# ML estimates for real and hypothetical materials (not calculations)

ML-r2SCAN run on Sr3Ca12Ag [P4/mmm] finished: mass density = 2.0 g/cm3